# ML estimates for known or invented materials (not first-principles results)

Crystal	Symmetry	Theory	Cohesive energy [eV/atom]
monoclinic Cs2ThCl2F4	No. 12	ML-r2SCAN+rVV10	5.02
tetragonal Ta3Te8Mo2W	No. 123	ML-r2SCAN+rVV10	4.94
orthorhombic Ca3Zn11	No. 71	ML-r2SCAN meta-GGA	1.86
monoclinic Zn2LuSbN4	No. 7	ML-r2SCAN+rVV10	4.26
orthorhombic YAl6Si3Ag2Pd3	No. 43	ML-r2SCAN meta-GGA	4.32
tetragonal Hf16Al3Co4Sb4	No. 123	ML-r2SCAN meta-GGA	5.71
Au2CoO4	C2/c	ML-r2SCAN meta-GGA	3.69
orthorhombic Cs2AlGaHg4As2S5	No. 25	ML-r2SCAN meta-GGA	2.68
K7La4Y7Te4	Pmmm	ML-r2SCAN+rVV10	3.47
monoclinic SrLa8In3Ga15Ir12	No. 5	ML-r2SCAN meta-GGA	5.09
Ta4WSi3	I4/mcm	ML-r2SCAN meta-GGA	7.29
orthorhombic Er2MgZn2Al	No. 72	ML-r2SCAN meta-GGA	3.15